Fm-3m HfO2 (111) covered by F-43m GaN (111)B, fit 2 by ML-r2SCAN+rVV10 (remark: this method failed a lab check) => work of separation 2.0 J/m²
Fm-3m SrSe (100) covered by P4/nmm PbBrF (001) by ML-r2SCAN+rVV10 (remark: this method failed a lab check) => work of separation 0.4 J/m²
Im-3m Cs (110) covered by P-3m1 MgBr2 (0001) by ML-r2SCAN+rVV10 (remark: this method failed a lab check) => work of separation 0.2 J/m²
R-3m Ba3As2O8 (01-12) covered by Amm2 KNbO3 (010) by ML-r2SCAN+rVV10 (remark: this method failed a lab check) => work of separation 1.1 J/m²
P63mc AlN (11-20) covered by Fm-3m Co (100) by ML-r2SCAN+rVV10 (remark: this method failed a lab check) => work of separation 2.2 J/m²
I-42m Cu2HgGeS4 (110) covered by Pm-3n Nb3Sn (100) by ML-r2SCAN+rVV10 (remark: this method failed a lab check) => work of separation 3.0 J/m²
F-43m GaAs(110) on Pnma YScO3(001), fit 2 by ML-r2SCAN+rVV10 (remark: this method failed a lab check) => work of separation 1.5 J/m²
P63/mmc Ru (10-11) covered by Pm-3m YB6 (110), fit 2 by ML-r2SCAN+rVV10 (remark: this method failed a lab check) => work of separation 4.4 J/m²